ML estimates for possibly hypothetical materials (not simulated directly):

According to an ML model of a dielectric-dependent hybrid+SOC, SrHf0.75Ti0.25O3/KTaO3 on Ba0.5Sr0.5ZrO3(001) (remark: this method failed a lab check) has a ΔE_c (KTaO3 relative to SrHf0.75Ti0.25O3) of -0.93 eV. According to ML-r²SCAN, a dilute Cu solute in W (Pm-3n) has a solution energy E_sol (elemental solute reference) of 1.23 eV. According to ML-r²SCAN, the a-HfO2–MgZn interface (remark: a learned potential made the glass; this method failed a lab check) has an effective workfunction Φ_eff of 3.29 eV. At the ML-RPBE level, the (10-14) surface of CaHf4Se8 (calcium hafnium selenide) (R-3m, no. 166) shows a hydrogen adsorption energy calculated with the RPBE functional of 0.41 eV.